Q: What does ML-DFT (r2SCAN) give for Pb(SCN)Cl (Pnma)?
A: The hole mass (along c) is 1.59 m_e.

Q: What does ML-DFT (r2SCAN) give for Y16Al15MoO48 (P-1)?
A: The hole mass (along c) is 10.5 m_e.

Q: What does ML-DFT (r2SCAN) give for CsRb3K2F6 (C2/m)?
A: The hole mass (along c) is 6.6 m_e.

Q: What does ML-r²SCAN+rVV10 give for zero-dimensional perovskite Cs4SnBr6?
A: The hole mass (along c) is 5.4 m_e.

Task: estimate the ML-DFT (r2SCAN) result for CsNdNi2W2O10 (I4/mcm).
Answer: hole mass (along c) 12.5 m_e

Q: What does ML-r²SCAN+rVV10 give for Fr3Be2Tl3PdBr12 (C2/m)?
A: The hole mass (along c) is 2.31 m_e.

Q: What does ML-DFT (r2SCAN) give for C13H12O5 (P3_221)?
A: The hole mass (along c) is 8.7 m_e.

Q: What does ML-r²SCAN+rVV10 give for CaAgSCl (Pnma)?
A: The hole mass (along c) is 2.38 m_e.

Q: What does ML-DFT (r2SCAN) give for Rb4KF5 (I4/m)?
A: The hole mass (along c) is 6.2 m_e.

Task: estimate the ML-r²SCAN+rVV10 result for K2NaInAs2 (Ibam).
Answer: hole mass (along c) 0.95 m_e

Q: What does ML-r²SCAN+rVV10 give for CuPBr (R-3m)?
A: The hole mass (along c) is 2.53 m_e.

Task: estimate the ML-r²SCAN+U result for Y3FeO6 (Cmc2_1).
Answer: hole mass (along c) 3.4 m_e